orthorhombic Mn3TaN4 (space group Cmmm, orthorhombic) | ML-r²SCAN | predicted SOC-corrected band gap 0.00 eV